Estimates, from a fitted model

Columns: ML-estimated direct gap [eV]; ML-estimated atomic volume Ω [Å³]; ML-estimated bulk modulus B [GPa]; ML-estimated indentation hardness [GPa]
NdK3Sb2, 1.3 37.6 21.3 1.20
CuTi3Pr2O10, 2.7 11.79 152 8.8
Eu2YCuO8, 1.7 13.11 113 6.7
YbMg4B3O10 (Cm, No. 8), 3.1 10.05 135 10.8
BaSe0.1Te0.9, 2.8 41.4 33.5 1.22
Na4O3 (I41/amd), 3.9 13.66 51 1.85
Ta0.5Hf0.5N0.21O1.79, 3.5 11.77 216 13.1
Ba2SrRuO5, 1.1 15.83 100 6.6